Estimates for ideal, clean interfaces

compound & functional & remark & work of separation [J/m2] \\
\hline
MoO2(010) (P21/c)/BeO(0001)B (P63mc) junction & estimated r²SCAN+rVV10 & this method failed a lab check: work of separation & 1.34 \\
Pm-3m Cu3Au(100) on Pna21 ZnGeN2(010) & estimated r²SCAN+rVV10 & this method failed a lab check: work of separation & 2.36 \\
W(100) (Pm-3n)/TbHg(110) (Pm-3m) junction & estimated r²SCAN+rVV10 & - & 3.43 \\
Be(0001) on Hf-ended SrHfO3(010) (orthorhombic perovskite structure) & estimated r²SCAN+rVV10 & this method failed a lab check: a work of adhesion's change between two substrates & 1.17 \\